Sc (0001)/Hf-terminated HfB₂ (0001) by ML-r²SCAN+rVV10 (remark: this method failed a lab check) → work of separation (WoS) 3.55 J/m²
ScNi2 on Ga2AsSb(001) by ML-DFT-r2SCAN → energy per unit interface area 0.16 J/m²
β-Al0.75In0.25GaO3/β-Al0.25In0.5Ga1.25O3 on β-Al0.75Ga1.25O3(−201) by an ML model of a dielectric-dependent hybrid + spin-orbit coupling (remark: this method failed a lab check) → VBO (first layer relative to the second layer) -0.34 eV
SrTiO₃/Na₀.₅K₀.₅NbO₃ on a (001) KTa₀.₅Nb₀.₅O₃ substrate by an ML model of a dielectric-dependent hybrid + spin-orbit coupling (remark: this method failed a lab check) → VBO (first layer relative to the second layer) 0.16 eV
amorphous Se44Ti37Zr19 oxide by ML-DFT-r2SCAN (remark: a learned potential made the glass) → total dielectric constant (electronic + ionic) 16.4
SrCa2Y6O12 (P-6) by ML-DFT-r2SCAN → E_form -3.60 eV/atom
NbCaNaKAs₃ (Pnma), antisite K on the Ca sublattice (K_Ca), growth conditions giving the lowest defect formation energy by ML-r²SCAN+rVV10 with HSE06 band edges (remark: further charges may be stable) → formation energy with the Fermi level at midgap 0.65 eV
Sn₃Rh₅ (Pbam), Sn–Rh antisite pair, charge: 0 by ML-DFT-r2SCAN → site-exchange energy for two neighboring atoms 2.00 eV
InSiAg₃Hg₄S₉ (P1) by ML-DFT-r2SCAN (remark: without LO-TO splitting) → top zone-centre optical mode 472 1/cm
Zn₂P₂O₇ (C2/m) by ML-DFT-r2SCAN → electron band mass 0.43 m_0
HfW2 on Si(001), with segregated As by ML-DFT-r2SCAN → energy per unit interface area 0.39 J/m²
ordered LiMg₀.₅Hg₀.₅Al₃P₄ (C2), C substitutional on P (C_P) by ML-r²SCAN with HSE06 band edges (remark: further charges may be stable) → transition level ε(0/1−) measured from the VBM 0.14 eV